# Machine-learning estimates for real and hypothetical materials (not first-principles results)

CoSnTa2O8 [#65], at 300 K; ML-r²SCAN+U; coherences' conductivity κ_C as a percentage of total lattice thermal conductivity 4.2
Hf2Mg2TiV2O13 [#143], at 300 K; ML-r2SCAN; coherences' conductivity κ_C as a percentage of total lattice thermal conductivity 25.5
LiNaThF6 [P-3], at 300 K; ML-r2SCAN; coherences' conductivity κ_C as a percentage of total lattice thermal conductivity 25.6
SrZn2S3 [P212121], at 300 K; ML-r2SCAN; coherences' conductivity κ_C as a percentage of total lattice thermal conductivity 19.6
BaSc2Cr2O7 [#2], at 300 K; ML-r²SCAN+U; coherences' conductivity κ_C as a percentage of total lattice thermal conductivity 8.1
TmTaO4 [C2/c], at 300 K; ML-r2SCAN; coherences' conductivity κ_C as a percentage of total lattice thermal conductivity 6.7
Na2Mo2O7 (disodium dimolybdate) [#1], at 300 K; ML-r2SCAN; coherences' conductivity κ_C as a percentage of total lattice thermal conductivity 34.2
RbNaO [Pnma], at 300 K; ML-r2SCAN; coherences' conductivity κ_C as a percentage of total lattice thermal conductivity 16.0
Ba4Ir3SbO12 [#166], at 300 K; ML-r2SCAN; coherences' conductivity κ_C as a percentage of total lattice thermal conductivity 10.0
Ag2Cr2SiS6 [#12], at 300 K; ML-r2SCAN; coherences' conductivity κ_C as a percentage of total lattice thermal conductivity 3.3
NiTi(BO3)2 [#148], at 300 K; ML-r²SCAN+U; coherences' conductivity κ_C as a percentage of total lattice thermal conductivity 2.4
Ra4Ru3NbO12 [#166], at 300 K; ML-r2SCAN; coherences' conductivity κ_C as a percentage of total lattice thermal conductivity 9.7
NaHTeO3 [P212121], at 300 K; ML-r2SCAN; coherences' conductivity κ_C as a percentage of total lattice thermal conductivity 28.9
Sm8Sb7RuO24 [#2], at 300 K; ML-r²SCAN+U; coherences' conductivity κ_C as a percentage of total lattice thermal conductivity 19.3
PbCu3TeO7 [#62], at 300 K; ML-r2SCAN; coherences' conductivity κ_C as a percentage of total lattice thermal conductivity 20.4
In6FeGe2S14 [P3], at 300 K; ML-r2SCAN; coherences' conductivity κ_C as a percentage of total lattice thermal conductivity 17.7
Sm14Hf7Be3ZnS39 [#1], at 300 K; ML-r2SCAN; coherences' conductivity κ_C as a percentage of total lattice thermal conductivity 17.7
BaBe3Tl2In6Te2S12 [R-3m], at 300 K; ML-r2SCAN; coherences' conductivity κ_C as a percentage of total lattice thermal conductivity 29.7
K5Ti3ON5 [#5], at 300 K; ML-r2SCAN; coherences' conductivity κ_C as a percentage of total lattice thermal conductivity 15.5
Ti2GeTc3O12 [#109], at 300 K; ML-r²SCAN+U; coherences' conductivity κ_C as a percentage of total lattice thermal conductivity 5.6
NiGe(BO3)2 [#148], at 300 K; ML-r²SCAN+U; coherences' conductivity κ_C as a percentage of total lattice thermal conductivity 1.1
CdSe (cadmium(II) selenide) [#160], at 300 K; ML-r2SCAN; coherences' conductivity κ_C as a percentage of total lattice thermal conductivity 1.9
Nd6UO12 [#148], at 300 K; ML-r2SCAN; coherences' conductivity κ_C as a percentage of total lattice thermal conductivity 8.2
Ba2MgSbAs [#10], at 300 K; ML-r²SCAN+rVV10; coherences' conductivity κ_C as a percentage of total lattice thermal conductivity 4.5
Si6As4P2O21 [#2], at 300 K; ML-r2SCAN; coherences' conductivity κ_C as a percentage of total lattice thermal conductivity 19.8
RbSrSb [#129], at 300 K; ML-r²SCAN+rVV10; coherences' conductivity κ_C as a percentage of total lattice thermal conductivity 7.6
Ba4SbAsO [I4/mmm], at 300 K; ML-r²SCAN+rVV10; coherences' conductivity κ_C as a percentage of total lattice thermal conductivity 18.4
FeBSb2O6 [#15], at 300 K; ML-r²SCAN+U+rVV10; coherences' conductivity κ_C as a percentage of total lattice thermal conductivity 14.4
CaSr3Re4O12 [#204], at 300 K; ML-r²SCAN+U; coherences' conductivity κ_C as a percentage of total lattice thermal conductivity 11.0
RhSbSe [#29], at 300 K; ML-r2SCAN; coherences' conductivity κ_C as a percentage of total lattice thermal conductivity 0.7
Ta3Sb(AsO4)6 [R3], at 300 K; ML-r2SCAN; coherences' conductivity κ_C as a percentage of total lattice thermal conductivity 48.4
C6H12N2O3 [#2], at 300 K; ML-r2SCAN; coherences' conductivity κ_C as a percentage of total lattice thermal conductivity 21.3